Approximate values: calculated results with some random noise added.

With exchange and correlation described by approximate HSE06 (VASP, unrelaxed, k points: 2), the shift of the electron barrier for B for Si in plane 3 (site 4, with 4 Si as neighbours) at a contact of amorphous Ti0.50Si0.50 on Si, sample 14 is about 0.39 eV.
For the unrelaxed work of separation for amorphous ZrO2 with a Fe3Re overlayer (remark: a learned potential made the glass), the approximate r2SCAN meta-GGA value is about 2.1 J/m².
Approximate PBE0 binding energy (positive if they attract) (Mg_Al(-1) + Zr_Al(0) → Mg_Al–Zr_Al(-1)) for the complex formed by a Mg dopant on an Al site and a Zr dopant on an Al site (MgAl–ZrAl) in wurtzite AlN: about 0.01 eV.
For a system consisting of S migration by the vacancy mechanism in Si2N2O (Cmc21, orthorhombic, on N's site, paired with a vacancy of N, charge +2) (remark: At the highest saddle the closed shell isn't the lowest electronic state), the approximate r2SCAN meta-GGA top of the highest hop in which the guest moves is 4.08 eV.
The transition level above valence band (0/-2) for Al on Hf's site next to Ga on Hf's site in HfZrO4 (Pc, an ordered alloy) (remark: the host may rearrange around Al_Hf–Ga_Hf(0)), according to approximate r2SCAN meta-GGA, is about 0.80 eV.
The approximate r2SCAN (Ansatz) number for the segregation energy per defect of the P-decorated Σ9(221) GB of Co (interstitial position 1) is -0.16 eV.
As for As substituting for Si in plane 5 (site 4, 4 Si neighbors) at the a-Ti0.50Si0.50/Si interface, sample 14, the segregation energy from the bulk with approximate r2SCAN (Ansatz, on VASP's structure) comes out at -0.05 eV.
Method: approximate HSE06 hybrid DFT; property: transition level below conduction band (+1/0); structure: a Ti dopant on a Zr site (TiZr) in monoclinic ZrO2; value: about 4.8 eV.
Result for the P dopant occupying Si site 8 in the amorphous Ti0.50Si0.50 contact film on Si (wide sample 4, neighboring atoms: 4 Ti and 5 Si), approximate r2SCAN (VASP, relaxed, k points: 3) level, shift of the electron barrier: about 0.1 eV.
Evaluating the binding energy (positive if they attract) (Fermi level at the conduction band's bottom) for the complex formed by a C dopant on a S site and a C dopant on a S site (CS–CS) in 2H-WS2 with approximate HSE06 hybrid DFT gives about 0.42 eV.
Next is vacancy-mediated Re diffusion on the Al sublattice in fcc Al (remark: The lowest form has the vacancy as far from the guest as the definition allows, so they may repel, and be kept together only by the definition), where approximate r2SCAN meta-GGA puts the solute-vacancy binding energy (positive if they attract) at about -0.01 eV.
